Rough figures, taken from calculations and perturbed at random

| formula | symmetry | system | functional | remark | result |
|---|---|---|---|---|---|
| wurtzite GaN | - | Li in place of one Ga atom beside Ge on the Ga site | approximate HSE06 | - | reaction energy gain for Ge_Ga(+1) + Li_Ga(0) → Ge_Ga–Li_Ga(+1) 0 eV |
| zinc-blende GaP | - | complex of N on the P sublattice and an interstitial H atom at nearest-neighbour separation | approximate HSE06 | - | energy gain upon N_P(0) + H_i(0) → N_P–H_i(0) 1.65 eV |
| ferroelectric orthorhombic HfO2 | - | 1NN complex of a vacant O site with a single Mg atom replacing Hf | approximate HSE06 | the host may rearrange around Mg_Hf–v_O(+2); the host may rearrange around Mg_Hf(0) | stabilization energy of the pair in Mg_Hf(0) + v_O(+2) → Mg_Hf–v_O(+2) 1.73 eV |
| zinc-blende GaAs | F-43m | Se_As substitution beside Mg at a Ga site | approximate HSE06 | - | energy released by the reaction Mg_Ga(-1) + Se_As(+1) → Mg_Ga–Se_As(0) 0.43 eV |
| BN | F-43m | V_N-H_i pair | approximate HSE06 | the atom fills the vacancy; v_N–H_i can rearrange into a lower defect; v_N can rearrange into a lower defect | complex binding energy with E_F at mid-gap 3.09 eV |
| bixbyite Sc2O3 | - | Si on Sc's site next to Zr on Sc's site | approximate HSE06 | - | +2/+1 level relative to the VBM 4.81 eV |
| ZnS | F-43m | Cl_S + V_S complex with charge +3, zinc-blende | approximate r2SCAN | The guest and the vacancy have formal charges of one sign, so they may repel, and be kept together only by the definition | diffusion barrier (in all three dimensions) 1.49 eV |
| m-ZrO2 | - | one Nb atom in place of a host Zr atom and a single H interstitial on neighbouring sites | approximate HSE06 | - | ε(-1/-2) above the valence band maximum 4.7 eV |
| Cu2O | Pn-3m | interstitial Ti atom carrying total charge +2, cuprite | approximate r2SCAN | At the lowest form or the saddle a carrier is only weakly bound, and spreads over much of the supercell; The lowest form's or the saddle's largest moves, in the smaller cell and then in HSE06, add up to over 0.8 Å, so HSE06's value is less sure; At the highest saddle the closed shell isn't the lowest electronic state | long-range migration barrier (in all three dimensions) 0.42 eV |
| zinc-blende ZnSe | - | Cl_Se-H_i pair | approximate HSE06 | Cl_Se–H_i(+2) is lower with its parts further apart | transition level for +2/0 relative to the VBM 0.91 eV |
| ZrSiO4 | - | Ca interstitial in the +2 charge state, zircon-type | approximate r2SCAN | - | migration barrier (along [0 0 1]) 0.17 eV |
| β-Ga2O3 | - | nearest-neighbor pair of magnesium replacing a gallium atom and fluorine in place of one oxygen atom | approximate HSE06 | - | binding energy for all-neutral constituents 4.6 eV |
| GeO2 | P3121 | Cl atom at an interstitial site, q = +1, α-quartz | approximate r2SCAN | - | activation energy for migration (along [0 0 1]) 0.79 eV |
| In0.5Ga0.5As, with In and Ga in alternate (001) planes (the real alloy is mostly random) | - | W on interstitial sites in the +2 charge state, unpaired electrons: 2 | approximate HSE06 | The search reached its limit of time before it had tried every likely hop, so a lower path is likelier than usual; If the spin changes on the way, to 4 unpaired electrons, the barrier in HSE06 could be as low as 0.90 eV | migration barrier (within the (0 0 1) plane) 1.42 eV |
| Hf0.5Zr0.5O2 in hafnia's polar orthorhombic form, with Hf and Zr in alternate (001) planes | - | Al on the Zr sublattice adjacent to one Sc atom in place of a host Hf atom | approximate HSE06 | the host may rearrange around Al_Zr–Sc_Hf(0); Al_Zr–Sc_Hf can rearrange into a lower defect | binding energy (positive if they attract) (between neutral defects) 1.4 eV |
| Ta | Im-3m | Pd(Ta) diffusing via V(Ta), bcc | approximate r2SCAN | - | migration barrier (in all three dimensions) 1.75 eV |
| 4H-SiC | - | Mg_Si-V_Si complex | approximate HSE06 | Mg_Si–v_Si(-1) can rearrange into a lower defect; the host may rearrange around Mg_Si–v_Si(-1); Mg_Si–v_Si(-2) can rearrange into a lower defect; Mg_Si–v_Si can rearrange into a lower defect | ε(-1/-2) measured down from the conduction band edge 1.44 eV |
| C | Fd-3m | diffusing Sb interstitials [0], diamond-cubic, unpaired electrons: 1 | approximate r2SCAN | - | rate-limiting migration barrier (in all three dimensions) 6.04 eV |
| rock-salt MgO | - | B on Mg's site next to Sc on Mg's site | approximate HSE06 | - | binding energy in the neutral charge state 0.92 eV |
| α-quartz SiO2 | - | N on the O site beside a F_O substitution | approximate HSE06 | F_O–N_O(0) has rearranged away from the named sites | energy gain upon F_O(+1) + N_O(-1) → F_O–N_O(0) 3.23 eV |
| wurtzite AlN | - | Fe atom at an interstitial site in the 0 charge state, unpaired electrons: 2 | approximate r2SCAN | 2 of the search's elastic bands or relaxations gave no result, which could hide a lower path | diffusion barrier (within the (0 0 1) plane) 1.31 eV |
| α-Al2O3 | - | complex of a carbon atom occupying an aluminum site and substitutional yttrium on the aluminum sublattice | approximate HSE06 | C_Al–Y_Al(-3) can rearrange into a lower defect; C_Al–Y_Al(-3) is lower with its parts further apart; C_Al–Y_Al(-3) has rearranged away from the named sites; the host may rearrange around C_Al(-3) | binding energy of the pair in charge state -3 0.68 eV |
| hexagonal La2O3 | P-3m1 | Sr_La substitution | approximate HSE06 | - | ε(0/-1) − E_V 0.68 eV |
| Si-I | - | vacancy on the Si site beside Te in place of one Si atom | approximate HSE06 | - | energy of the +1/0 transition above the valence band top 0.82 eV |
| In2O3 | - | Cu_i in the +2 charge state, bixbyite, unpaired electrons: 1 | approximate r2SCAN | - | energy barrier for diffusion (excluding formation) (in all three dimensions) 0.42 eV |
| hcp Co | - | Ge_Co bound to a nearest-neighbour Co vacancy | approximate r2SCAN | - | migration barrier (in all three dimensions) 0.91 eV |
| hafnon, HfSiO4 | - | La_Hf-La_Hf pair | approximate HSE06 | - | 0/-1 level, VBM-referenced 0.64 eV |
| 2H-WSe2 | - | O_Se-Ta_W complex | approximate HSE06 | - | distance of the 0/-1 level below the conduction band 1.03 eV |
| germanium | - | C substituting for Ge as a nearest neighbour of the Ge monovacancy | approximate HSE06 | - | binding energy of the 0 complex 0.34 eV |
| InGaZnO4 | P2/m | Al_Zn-Li_Zn pair, an ordered alloy | approximate HSE06 | - | complex binding energy, Al_Zn(+1) + Li_Zn(0) → Al_Zn–Li_Zn(+1) 0.11 eV |